| formula | symmetry | theory | result |
|---|---|---|---|
| Hg0.125Zn0.5Cd0.375S/Hg0.5Zn0.5S on GaAs(110) | - | ML-HSE06 with spin–orbit coupling | estimated bandgap of Hg$_{0.125}$Zn$_{0.5}$Cd$_{0.375}$S 2.22 eV |
| La$_{12}$NSi$_{13}$ | R3, rhombohedral | ML-DFT-r2SCAN | V/N 24.8 A^3/atom |
| Br$_9$O$_4$Sn$_8$Tl | P4/n, tetragonal | ML-r2SCAN+rVV10 shifted to the HSE06 gap | refractive index at 589 nm for light polarized along c 2.46 |
| PdRh$_5$Sc$_6$ | Immm, orthorhombic | ML-DFT-r2SCAN | spectral extent of optical hyperbolicity 0.000 eV |
| Ga$_3$Ge$_2$PdSr$_3$ | P-62m, hexagonal | ML-DFT-r2SCAN | single-crystal elastic constant C44 50.4 GPa |
| LuO$_3$V | P6$_3$cm, hexagonal | ML-r2SCAN+U shifted to the HSE06 gap | direct absorption onset at α = 10 μm⁻¹ 2.86 eV |
| IrMnRhTi | F-43m, cubic | ML-DFT-r2SCAN | CIE 1976 lightness 78.3 |
| Al$_2$Bi$_2$Fe$_2$Ga$_3$Ni$_4$S$_6$ | Cmm2, orthorhombic | ML-DFT-r2SCAN | μ$_{0M}$ 0.003 T |